- cubic KTaO3(110)/cubic Si(110) heterojunction, lattice match 2: ML-r2SCAN+rVV10 with HSE06 band edges valence offset (film less substrate) -3.38 eV
- Pb(111)/monolayer α-In2Se3 (tetrahedral In down) contact: ML-r2SCAN+rVV10 unrelaxed work of separation 0.33 J/m²
- MoZn3O6 in Pnma: ML-r2SCAN shear modulus 44.5 GPa
- Fe(110)/monolayer GaS contact: ML-r2SCAN+rVV10 unrelaxed work of separation 1.14 J/m²
- Ni5Ga3B2 in Pbam: ML-r2SCAN plasma frequency 3.56 eV
- amorphous Si21Ge5Te74: ML-r2SCAN+D3 (remark: a learned potential made the glass) formation energy 0.05 eV/atom
- MgPr2GeO6 in P-3: ML-HSE06 electronic permittivity 4.03
- barium trisulfide in P-421m, B(S): ML-r2SCAN+rVV10 with HSE06 band edges (remark: further charges may be stable) transition level above valence band (+1/0) 0.63 eV
- TbBa2PH5 in I4/mmm: ML-r2SCAN+rVV10 shear modulus 25.3 GPa
- crystalline La on amorphous HfSiO4: ML-r2SCAN (remark: a learned potential made the glass) unrelaxed work of separation 3.01 J/m²
- Mg(10-10)/monolayer PtTe2 contact: ML-r2SCAN+rVV10 unrelaxed work of separation 0.76 J/m²
- MgAgBS3 in Cc: ML-HSEsol electronic permittivity 4.92
- Ir4Y3Si in R-3m: ML-r2SCAN bulk modulus 161 GPa
- (331)-oriented Ga26InN27 surface in Fm-3m: ML-r2SCAN ionization potential 5.24 eV
- Fe2O3·5H2O in C2, neutral Fe vacancy, Fe-rich: ML-r2SCAN+U formation energy 6.86 eV
- GaZnBS4 in I-4: ML-r2SCAN, without spin-orbit coupling, over all directions electron effective mass 0.51 m_e